Machine-learning estimates, not calculations

Within ML-HSE06, the Ga$_{P}$–Si$_{In}$ center in zinc blende InP is found to have an association energy (positive means attraction) for (Ga$_{P}$–Si$_{In}$)$^{0}$ formed from Ga$_{P}^{-}$ + Si$_{In}^{+}$ of 0.78 eV.

The Al$_{Ga}$–Al$_{Ga}$ center in CuAu-I ordered In$_{0.5}$Ga$_{0.5}$As (ordered alloy) was studied in ML-predicted HSE06, where its association energy (positive means attraction) for (Al$_{Ga}$–Al$_{Ga}$)$^{0}$ formed from Al$_{Ga}^{0}$ + Al$_{Ga}^{0}$ equals -0.06 eV.